{"compound": "CrIrO4", "space_group": "Cmmm", "method": "ML-r2SCAN+U", "reflectance (650 nm) [%]": 22.1}